Surrogate-model predictions

polar orthorhombic hafnia [Pca2₁], nitrogen-lutetium pair (N_O–Lu_Hf) / estimated HSE06 / binding energy (positive if they attract) (Lu_Hf(-1) + N_O(+5) → Lu_Hf–N_O(+4)): 1.09 eV
4H-silicon carbide [P6₃mc], sodium-phosphorus pair (Naᵢ–P_Si) / surrogate HSE06 (remark: shallow levels aren't counted) / transition level below conduction band (+2/0): 0.4 eV
α-Al2O3 [R-3c], Ca on Al's site next to Zn on Al's site / ML-predicted HSE06 / binding energy (positive if they attract) (Ca_Al(0) + Zn_Al(0) → Ca_Al–Zn_Al(0)): 0.58 eV
alpha-quartz SiO2 [P3221], Ge on Si's site next to interstitial Li / estimated HSE06 / binding energy (positive if they attract) (Ge_Si(0) + Li_i(+1) → Ge_Si–Li_i(+1)): 0.02 eV
CaF2 [Fm-3m], C on F's site next to interstitial H / ML-predicted HSE06 / binding energy (positive if they attract) (C_F(-1) + H_i(0) → C_F–H_i(-1)): 3.49 eV
aluminum nitride, zirconium-scandium pair (Zr_Al–Sc_Al) / ML-predicted HSE06 (remark: shallow levels aren't counted) / transition level above valence band (0/-1): 5.01 eV
disilicon dinitride oxide [Cmc2₁], molybdenum-aluminum pair (Mo_Si–Al_Si) / ML-HSE06 (remark: shallow levels aren't counted) / transition level above valence band (0/-1): 3.15 eV
MgO [Fm-3m], interstitial Cl next to interstitial H / ML-predicted HSE06 / binding energy (positive if they attract) (between neutral defects): 2.69 eV
tetragonal rutile tin dioxide, calcium-aluminum pair (Ca_Sn–Al_Sn) / ML-predicted HSE06 / binding energy (positive if they attract) (Al_Sn(0) + Ca_Sn(+1) → Al_Sn–Ca_Sn(+1)): 1.28 eV
gallium nitride, zinc-chlorine pair (Zn_Ga–Cl_N) / estimated HSE06 / binding energy (positive if they attract) (Cl_N(+2) + Zn_Ga(-1) → Cl_N–Zn_Ga(+1)): 1.54 eV
zinc oxide, cobalt-beryllium pair (Coᵢ–Be_Zn) / ML-predicted HSE06 (remark: shallow levels aren't counted) / transition level below conduction band (+2/+1): 1.09 eV
zinc-blende InP [F-43m], Li on In's site next to Ni on In's site / ML-predicted HSE06 (remark: shallow levels aren't counted) / transition level above valence band (+1/0): 0.01 eV
bixbyite indium(III) oxide [Ia3̄], molybdenum-silver pair (Mo_In–Ag_In) / ML-estimated HSE06 (remark: shallow levels aren't counted) / transition level above valence band (+3/+2): 0.11 eV
TaN [P-6m2], O migration by the vacancy mechanism, WC-type, on Ta's site, paired with a vacancy of Ta / ML-estimated r2SCAN / migration barrier: 3.56 eV
anatase TiO2 [I41/amd], Al on Ti's site next to S on O's site / ML-HSE06 (remark: shallow levels aren't counted) / transition level below conduction band (+3/+1): 1.39 eV
hexagonal La2O3 [P-3m1], Ba on La's site next to F on O's site / ML-estimated HSE06 / binding energy (positive if they attract) (between neutral defects): 4.71 eV
germanium, tellurium-nitrogen pair (Te_Ge–N_Ge) / ML-estimated HSE06 / binding energy (positive if they attract) (Fermi level at the conduction band's bottom): 1.77 eV
argutite (germania), chromium-arsenic pair (Crᵢ–As_Ge) / ML-estimated HSE06 / binding energy (positive if they attract) (between neutral defects): 1.15 eV
gallium antimonide, Siᵢ diffusion, doubly positive / estimated r2SCAN / migration barrier: 0.87 eV
zirconium dioxide [P4₂/nmc], interstitial vanadium diffusion, tetragonal, triply positive / surrogate HSE06 / migration barrier: 2.36 eV
beta-silicon nitride, lithium-germanium pair (Li_Si–Ge_Si) / ML-predicted HSE06 (remark: shallow levels aren't counted) / transition level above valence band (+1/0): 0.2 eV
bixbyite scandia, beryllium-magnesium pair (Beᵢ–Mg_Sc) / ML-predicted HSE06 / binding energy (positive if they attract) (between neutral defects): 4.18 eV
aluminum arsenide, cobalt-fluorine pair (Coᵢ–F_As) / ML-predicted HSE06 (remark: shallow levels aren't counted) / transition level below conduction band (+1/-1): 0.69 eV
2H-molybdenum disulphide, tantalum-tin pair (Ta_Mo–Sn_Mo) / estimated HSE06 / binding energy (positive if they attract) (Sn_Mo(-1) + Ta_Mo(-1) → Sn_Mo–Ta_Mo(-2)): -0.44 eV
diamond cubic Si [Fd-3m], vacancy of Si next to interstitial Ni / estimated HSE06 / binding energy (positive if they attract) (v_Si(-1) + Ni_i(0) → v_Si–Ni_i(-1)): 1.48 eV
IGZO [P2/m], fluorine-calcium pair (F_O–Ca_Ga), ordered alloy phase / estimated HSE06 / binding energy (positive if they attract) (Ca_Ga(-1) + F_O(+1) → Ca_Ga–F_O(0)): 0.78 eV
Cu2O [Pn-3m], Al on Cu's site next to interstitial Ni / estimated HSE06 / binding energy (positive if they attract) (Al_Cu(0) + Ni_i(0) → Al_Cu–Ni_i(0)): 0.15 eV
hafnium silicate [I4₁/amd], nickel-copper pair (Niᵢ–Cuᵢ) / ML-estimated HSE06 (remark: shallow levels aren't counted) / transition level below conduction band (+5/+4): 7 eV
c-boron nitride, scandium-magnesium pair (Sc_B–Mg_B) / ML-estimated HSE06 (remark: shallow levels aren't counted) / transition level above valence band (0/-1): 1.15 eV
Y2O3 [Ia-3], S migration by the vacancy mechanism, bixbyite, on O's site, paired with a vacancy of O, charge +2 / ML-r2SCAN / migration barrier: 1.88 eV
HZO [Pc], germanium-gallium pair (Ge_Hf–Ga_Hf), ordered alloy phase / surrogate HSE06 / binding energy (positive if they attract) (Ga_Hf(+1) + Ge_Hf(+1) → Ga_Hf–Ge_Hf(+2)): 0.36 eV
zirconium silicate [I4₁/amd], Gaᵢ diffusion, zircon-type, singly positive / ML-estimated r2SCAN / migration barrier: 0.19 eV